Crystal  Space group  Theory  Estimated Eg [eV]
rhombohedral Rb3TiOF5  R32  ML-HSE  6.18
CsRb2InAs2  Ibam  ML-G0W0 with spin-orbit coupling  1.30